ML-r²SCAN predicts that Mn3Rh in P63/mmc has a plasma frequency of 3.42 eV.
ML-r²SCAN predicts that HfZr5C5 in C2/m has a plasma frequency of 3.33 eV.
ML-r²SCAN gives Ti5CuZn4 in P4/mmm a plasma frequency of 3.12 eV.
ML-r²SCAN gives ScCu2Rh3 in Cmmm a plasma frequency of 4.68 eV.
ML-r²SCAN gives Hg6Rh2Ga in I4/m a plasma frequency of 4.14 eV.
ML-r²SCAN gives Sr10Ag4Au in R-3m a plasma frequency of 2.40 eV.
ML-r²SCAN gives MgAlGa2FeRh in I4mm a plasma frequency of 2.66 eV.
ML-r²SCAN gives VRhGa2 in P-3m1 a plasma energy in r2SCAN of 3.84 eV.
ML-r²SCAN gives Sc4NbP5 in I4/mmm a plasma frequency of 3.72 eV.
ML-r²SCAN predicts that Ti2AlSn3 in Amm2 has a plasma frequency of 2.76 eV.
ML-r²SCAN gives GeAsGa5 in P4/mmm a plasma frequency of 8.19 eV.
ML-r²SCAN predicts that LaSc2As in Cmcm has a plasma frequency of 1.86 eV.